Predictions of a model fitted to DFT for real and hypothetical materials (not calculations)

We ran ML-r2SCAN meta-GGA on glassy Si-Hf-La-O-N (cation ratio Si:Hf:La = 66:25:9, N/(N+O) = 0.24) (remark: a learned potential made the glass) and found that its zero-frequency dielectric constant is 10.
We ran ML-r²SCAN+rVV10 on BiAuHfTe₄(021) [Cm, No. 8] and found that its surface energy per unit area is 0.4 J/m2.